To the reader: each result here is what a machine-learned model estimates the named functional would give, not a calculation or measurement. Some random noise has been added.

Method: estimated HSE06; property: total binding energy (fully separated minus clustered, neutral charge states throughout); structure: a dopant-vacancy complex of composition S3V in germanium; value: about 6.95 eV.
The estimated r2SCAN+rVV10 work of separation after relaxation for the interface between Sn(100) and zircon-type ZrSiO4(101) containing 5.7 atoms/nm² of F (remark: this method failed a lab check: a work of adhesion's change between two substrates) is 1.9 J/m².
The estimated r2SCAN+rVV10 result for the separation energy per unit area (after relaxation, impurity kept on the side that minimizes the energy) of the interface between Zr(0001) and Ti-ended aluminium diboride-type TiB2(0001) containing a sheet density of 1.2e15 N atoms per cm² (remark: this method has passed no lab check, and failed one on pairs that react) is 4.26 J/m2.
Applied to the nearest-neighbour pair of Te substituting for Si and Zn on the Si sublattice in Si, estimated HSE06 gives the pair stabilization energy (energy saved by combining two neutral defects into a neutral complex) as 3.0 eV.
The estimated HSE06 functional places the pair stabilization energy (energy saved by combining two neutral defects into a neutral complex) for a complex of H substituting for C and substitutional Y on the Si site at nearest-neighbour separation in 3C-SiC at 3.0 eV.
With the estimated HSE06 functional, the binding energy (separated minus paired, all defects neutral) for one C atom in an interstitial position paired with one Mo atom in place of a host Al atom at nearest-neighbour distance in Al2O3 (C2/m) works out to 2.53 eV.
The estimated r2SCAN+rVV10 result for the interfacial work of separation of an interface holding Cl impurities at 9.0e14 cm⁻² between Na(110) and B-ended ZrB2(0001) (aluminium diboride structure) (remark: this method has passed no lab check, and failed one on pairs that react) is 1.6 J/m².
The estimated r2SCAN result for the bulk-to-interface transfer energy (dopant energy at the best interface site minus that in the semiconductor) of a single C interstitial where Mo3Si (A15) meets Ge(001) (remark: an idealized interface) is -3.1 eV.
We report the estimated HSE06 defect binding energy (pair and separate parts all uncharged, positive means bound) for the first-neighbour pair formed by one F atom in an interstitial position and the O_i defect in hafnon, HfSiO4 as 1.1 eV.
With exchange and correlation described by estimated r2SCAN, the interface segregation energy (lowest-energy interface site minus semiconductor bulk site) for Se at a site normally held by Si where Rh2Sb meets Si(001) (remark: an idealized interface) is about -1.48 eV.
Within estimated r2SCAN, the relaxed separation work (lower of the values for leaving the impurity on the film or on the substrate) for the Tl(0001)/MoB2(01-12) (rhombohedral MoB2 structure) stack with 1.2e15 Zr atoms per square centimetre between the layers (remark: not checked against measurements) comes to about 1.75 J/m².
In the estimated r2SCAN+rVV10 description of Sn(100) on CaF2(111) (fluorite structure) with an amount of B equivalent to 0.42 ML trapped beneath the film (remark: this method failed a lab check: a work of adhesion's change between two substrates), the interfacial work of separation is 0.3 J/m2.
What does estimated HSE06 give for the binding energy of the nearest-neighbour configuration of a single Bi atom replacing O and P substituting for O in α-quartz SiO2 (remark: all defects neutral)? 1.2 eV.
The short answer is that the estimated r2SCAN segregation energy (energy change on moving the dopant from inside the semiconductor to its most stable interface site) for an extra W atom between lattice sites at the plane of contact between TiB2 and Si(111) (remark: an idealized interface) is -3.05 eV.
Based on estimated HSE06, the pair binding strength (energy by which the neutral pair lies below its separate neutral constituents) for Ag at an interstitial site and one O atom in an interstitial position on neighbouring sites in InGaZnO4 is estimated at 1.2 eV.
